These calculated values have been blurred a little, so none is exact

Within approximate HSE06, one W atom in place of a host Hf atom directly beside S at a site normally held by O in monoclinic HfO2 (P21/c) (remark: some electrons of S_O–W_Hf(-3) may be the host's own; some electrons of S_O–W_Hf(-4) may be the host's own; a level of S_O–W_Hf may be missing) is found to have a ε(-3/-4) referenced to the valence band edge of 5.39 eV.

The nearest-neighbour configuration of a single Y atom replacing Zr and a single C atom replacing O in monoclinic ZrO2 was studied in approximate HSE06, where its energy of the -1/-3 transition above the valence band top equals 3.73 eV.

Within approximate HSE06, C on Si's site next to C on Si's site in silicon is found to have a ε(-1/-2) above the valence band maximum of 0.69 eV.

Within approximate HSE06, substitutional Si on the C site next to one Si atom in place of a host C atom in diamond (C) is found to have a ε(+1/0) referenced to the valence band edge of 0.5 eV.

Within approximate DFT-HSE06, a substitutional vanadium impurity at the Si site neighboring a Si vacancy defect in 4H-silicon carbide (remark: vanadium_Si–v_Si(-4) may not be converged; vanadium_Si–v_Si can rearrange into a lower defect) is found to have a transition level above valence band (-3/-4) of 3.13 eV.

Ca at a site normally held by Ga directly beside a single C atom replacing Ga in wurtzite GaN (P63mc) was studied in approximate HSE06, where its transition level above valence band (+1/0) equals 0.67 eV.

Within approximate HSE06, the nearest-neighbour pair of a vacant Al site and the O monovacancy in alpha-Al2O3 (remark: the host may rearrange around v_Al–v_O(+2)) is found to have a ε(+2/+1) above the valence band maximum of 0.47 eV.

Within approximate HSE06, a V_O vacancy in sinoite (Si2N2O) is found to have a E(+2/0) − E_VBM of 1.75 eV.